H3C4BrN2O [P1] by ML-r2SCAN+rVV10 -> CBM effective mass 4 mₑ